Within ML-r²SCAN+rVV10, MnAl(101) (P4/mmm) on a NbSe₂(0001) (P6₃/mmc) substrate (remark: this method failed a lab check) is found to have a work of separation of 1.42 J/m².